Machine-learning estimates, not calculations

We ran ML-estimated HSE06 on the Cd_Hf-V_Hf pair in HfO2 [Pca21] and found that its binding energy (positive if they attract) (Cd_Hf(0) + v_Hf(0) → Cd_Hf–v_Hf(0)) is 1.27 eV.